Surrogate-model predictions for real and hypothetical materials:

## non-crystalline 79.5ZrO2·20.5Nb2O5
ML-r2SCAN with HSE06's shift results
remark: a learned potential made the glass; this method failed a lab check
estimated Tauc gap: 4.37 eV